Properties predicted by machine learning for possibly hypothetical materials:

crystal	space group	functional	result
GeHfO$_4$	I4$_1$md	ML-DFT (r2SCAN)	hole eff. mass 1.76 m_0
Cs2NaRh3F12	R-3m	ML-DFT (r2SCAN)	hole eff. mass 8.7 m_0
Li$_4$ScF$_7$	F-43m	ML-DFT (r2SCAN)	hole eff. mass 10.3 m_0
C$_{24}$H$_{28}$Pd$_2$	P-1	ML-r2SCAN+rVV10	hole eff. mass 7.2 m_0
BaLa$_2$Te$_4$	P-62m	ML-r2SCAN+rVV10	hole eff. mass 0.78 m_0
C22H30MnN12O8	P-1	ML-r2SCAN+rVV10	hole eff. mass 25.7 m_0
Mg$_2$ZnTe$_3$	Cc	ML-r2SCAN+rVV10	hole eff. mass 0.80 m_0
Li$_9$Ca$_2$MgOF$_{13}$	I4/mmm	ML-DFT (r2SCAN)	hole eff. mass 3.05 m_0
AcWBO$_6$	P2$_1$	ML-DFT (r2SCAN)	hole eff. mass 3.9 m_0
disodium tellurate	Cm	ML-DFT (r2SCAN)	hole eff. mass 6.7 m_0
cesium octafluororhenate(VII)	P4/nmm	ML-DFT (r2SCAN)	hole eff. mass 24.4 m_0
Ba$_2$TiVO$_6$	Cc	ML-r2SCAN+U	hole eff. mass 5.8 m_0
SrTi$_3$Si$_9$Bi$_3$O$_{28}$	P2$_1$	ML-r2SCAN+U	hole eff. mass 35 m_0
Y$_4$Pb$_2$SeS$_7$	R3c	ML-DFT (r2SCAN)	hole eff. mass 0.67 m_0
Rb$_2$Ni(H$_2$Ta$_2$O$_7$)$_2$·2H$_2$O	P-1	ML-r2SCAN+U	hole eff. mass 10.8 m_0
Gd$_2$GeMoO$_8$	I-4	ML-DFT (r2SCAN)	hole eff. mass 5.2 m_0
N$_{15}$H$_{18}$O$_5$	P2$_1$	ML-r2SCAN+rVV10	hole eff. mass 18.4 m_0
Rb$_2$NiP$_2$O$_7$	C2/c	ML-DFT (r2SCAN)	hole eff. mass 15.6 m_0
Zr$_3$Al$_4$V$_2$O$_{16}$	Pbam	ML-DFT (r2SCAN)	hole eff. mass 15.7 m_0
K$_2$Cr$_2$HAsO$_{10}$	P3$_2$21	ML-DFT (r2SCAN)	hole eff. mass 23.1 m_0
B$_{15}$H$_8$BrFO$_2$	P-1	ML-r2SCAN+rVV10	hole eff. mass 8.1 m_0
MnAlMo$_2$O$_8$	P-1	ML-r2SCAN+U	hole eff. mass 9.9 m_0
Cs$_7$O$_2$Br$_3$	I4/mmm	ML-r2SCAN+rVV10	hole eff. mass 1.61 m_0
IrRb2Cl5F	I4mm, no. 107	ML-r2SCAN+rVV10	hole eff. mass 3.6 m_0
Cs$_4$Ge$_2$BrCl$_3$F$_8$	I4/mmm	ML-r2SCAN+rVV10	hole eff. mass 4.6 m_0
Li$_4$SbPSe$_2$	Cmce	ML-HSE06 with spin-orbit coupling where it matters, averaged at 300 K, over all directions	⟨m$_h$*⟩ (HSE06) 0.55 m_0
CdGa$_4$P$_4$Se	R3m	ML-DFT (r2SCAN)	hole eff. mass 0.60 m_0
NaGe2H7N4O2	P-1	ML-r2SCAN+rVV10	hole eff. mass 6.6 m_0
Ba3Y2O5Cl2	I4/mmm	ML-DFT (r2SCAN)	hole eff. mass 1.91 m_0
Fe$_7$Al(PO$_4$)$_8$	P1	ML-r2SCAN+U	hole eff. mass 16.1 m_0
Mg$_4$GeN$_4$	P1	ML-r2SCAN, averaged at 300 K, over all directions	mean hole effective mass m$_h$* 2.50 m_0
Rb2MnNiF6	Fm-3m	ML-r2SCAN+U	hole eff. mass 4.6 m_0